Machine-learning estimates, not calculations

With surrogate HSE06, we obtain for the Coᵢ-Sr_Hf complex in ordered Hf₀.₅Zr₀.₅O₂ (Pc) (an ordered alloy) a binding energy (positive if they attract) (between neutral defects) of 5.55 eV.
Calculations on the Liᵢ-Liᵢ complex in m-HfO₂ with estimated HSE06 yield a binding energy (positive if they attract) (Fermi level at the host's own trapped hole's level) of -0.1 eV.
With ML-estimated HSE06, we obtain for the Te_N-B_Ga complex in hexagonal GaN a binding energy (positive if they attract) (B_Ga(0) + Te_N(+1) → B_Ga–Te_N(+1)) of 1.21 eV.